Surrogate-model predictions

crystal  space group  case  method  remark  result
diamond cubic Si  Fd-3m  Ge on Si's site next to interstitial Mn  estimated hybrid DFT (HSE06)  shallow levels aren't counted  transition level ε(+1/0) measured from the VBM 1 eV
monoclinic HfO2  P21/c  K on Hf's site next to P on Hf's site  ML-hybrid DFT (HSE06)  shallow levels aren't counted  transition level ε(-2/-4) measured from the VBM 4.76 eV
ZB InP  -  Na atom occupying an In lattice site neighboring a N atom occupying a P lattice site (Na<sub>In</sub>–N<sub>P</sub>)  ML-hybrid DFT (HSE06)  shallow levels aren't counted  transition level ε(0/-1) measured from the VBM 0.23 eV
monoclinic ZrO<sub>2</sub>  -  interstitial Li atom neighboring an Al atom occupying a Zr lattice site (Li<sub>i</sub>–Al<sub>Zr</sub>)  ML-predicted hybrid DFT (HSE06)  shallow levels aren't counted  transition level ε(+1/0) measured from the VBM 0.67 eV